Machine-learned estimates follow: all values approximate what the named method would give, and none is a calculation or measurement. Some random noise has been added.

The estimated r2SCAN+rVV10 prediction for the relaxed work of separation of TiAl(101)/delafossite-type PtCoO2(01-12) with 12.3 atoms of S per square nanometre between film and substrate (remark: this method has passed no lab check, and failed one on pairs that react) is 0.7 J/m2.
System: the RuAl(110)/Y-ended aluminium diboride-type YB2(11-21) interface with 0.75 ML of Zr (remark: this method has passed no lab check, and failed one on pairs that react); functional: estimated r2SCAN+rVV10; work of adhesion (energy per area to part the interface into relaxed surfaces, leaving the impurity where the energy is lower): 2.6 J/m2.
With exchange and correlation described by estimated r2SCAN+rVV10, the work of adhesion (energy per area to part the interface into relaxed surfaces, leaving the impurity where the energy is lower) for Li2SiO3(100) (lithium metasilicate structure) coated with Ir(001), with 0.80 ML of Cl at the boundary (remark: this method failed a lab check: a work of adhesion's change between two substrates) is about 0.6 J/m2.
As for TiO2-ended cubic perovskite-type SrTiO3(001) coated with Pb(001), with 9.9 atoms/nm² of O at the boundary (remark: not checked against measurements), the work of separation after relaxation with estimated r2SCAN comes out at 0.1 J/m².
System: the Zn(0001)/Ti-ended Ti2AlC(0001) (211 MAX structure) boundary decorated with 5.3 atoms/nm² of Cl (remark: not checked against measurements); functional: estimated r2SCAN; relaxed separation energy per unit area: about 0.26 J/m².
With estimated r2SCAN, the work of separation after relaxation for the RuAl(110)/MoC(10-10) (tungsten carbide structure) interface with 5.4 atoms of O per square nanometre (remark: not checked against measurements) is 1.8 J/m2.
We consider the Nb(110)/PtCoO2(01-12) (delafossite structure) interface with 1.1e15 Si atoms per square centimetre (remark: this method has passed no lab check, and failed one on pairs that react), for which the estimated r2SCAN+rVV10 relaxed work of adhesion is 2.6 J/m2.
What does estimated r2SCAN+rVV10 give for the relaxed separation work of TiN(001) on FeSi-type CoSi(001) with Si at an areal density of 2.6 nm^-2 trapped beneath the film (remark: this method has passed no lab check, and failed one on pairs that react)? about 1.7 J/m².
